The following values are all machine-learning estimates of the named functional's results, rather than calculations or measurements. Some random noise has been added.

Modelling the La(111)/Ti2N(101) (anti-rutile structure) stack with a sheet density of 2.6e14 F atoms per cm² between the layers (remark: this method has passed no lab check, and failed one on pairs that react) with ML-predicted r2SCAN+rVV10, one finds that the relaxed separation work is about 2.0 J/m².
Within the ML-predicted r2SCAN approximation, the impurity-modified work of separation for Al(001) on TiSi2(111) (C54 structure) with Si at a coverage of 0.56 ML where the two meet (remark: not checked against measurements) takes the value about 1.4 J/m2.
Density functional theory with ML-predicted r2SCAN puts the relaxed separation work for Ti(0001)/AlF3(01-12) (rhombohedral trifluoride structure) with N at 12.5 atoms per nm² between film and substrate (remark: not checked against measurements) at about 1.1 J/m2.
Note on Sr-ended SrVO3(001) (cubic perovskite structure) coated with In(101), with C impurities at 4.1e14 cm⁻² at the boundary (remark: this method has passed no lab check, and failed one on pairs that react): relaxed work of separation with ML-predicted r2SCAN+rVV10 is 0.2 J/m².
ML-predicted r2SCAN+rVV10 relaxed work of separation for TiN(001) in contact with M′-fergusonite-type YTaO4(010) across an interface containing 3.7e14 S atoms per square centimetre (remark: this method failed a lab check: a work of adhesion's change between two substrates): 0.29 J/m2.
The table lists the ML-predicted r2SCAN separation energy per unit area (after relaxation, impurity kept on the side that minimizes the energy) for an overlayer of TiN(001) on SiC(110) (zinc blende structure) with Cl at a dose of 5.6e14 cm^-2 at the buried interface (remark: not checked against measurements) as 0.63 J/m².
